Machine-learning estimates, not calculations

zinc oxide (ZnO), Znᵢ–Va_{O} center by ML-HSE06 → pair binding energy (energy released on pairing) for Va_{O} (q = +2) + Znᵢ (q = +2) → (Va_{O}-Znᵢ) (q = +4) -1.57 eV
wurtzite AlN in P63mc, As on Al's site next to Zn on Al's site by surrogate HSE06 (remark: shallow levels aren't counted) → (-/3-) charge transition level below the CBM 0.15 eV
monoclinic zirconia in P2₁/c, Oᵢ–Mo_{Zr} center by ML-estimated HSE06 (remark: shallow levels aren't counted) → (-/2-) charge transition level below the CBM 1.36 eV
silicon (Si), Ti_{Si}–Se_{Si} center by ML-estimated HSE06 (remark: shallow levels aren't counted) → (2+/+) charge transition level below the CBM 0.65 eV
monoclinic hafnium oxide, Sn_{Hf}–K_{Hf} center by ML-HSE06 (remark: shallow levels aren't counted) → (0/-) charge transition level above the VBM 1.07 eV
ZrSiO4 in I41/amd, interstitial Cl next to interstitial Fe by ML-estimated HSE06 → pair binding energy (energy released on pairing) for Clᵢ (q = -1) + Feᵢ (q = +1) → (Clᵢ-Feᵢ) (q = 0) 1.08 eV
theta-alumina, Li_{Al}–Br_{O} center by estimated HSE06 → pair binding energy (energy released on pairing) for Br_{O} (q = +1) + Li_{Al} (q = -2) → (Br_{O}-Li_{Al}) (q = -1) 2.06 eV
α-quartz germanium dioxide in P3₁21, Liᵢ–Cuᵢ center by ML-estimated HSE06 → pair binding energy (energy released on pairing) for Cuᵢ (q = +2) + Liᵢ (q = +1) → (Cuᵢ-Liᵢ) (q = +3) -1.06 eV